# Predictions of a model fitted to DFT for possibly hypothetical materials

Compound	Symmetry	Method	Debye sound velocity vD [km s⁻¹]
CaZnO2	I4mm	ML-r²SCAN	3.15
Mg10Al3Sb3	P-62m	ML-r2SCAN+rVV10	3.04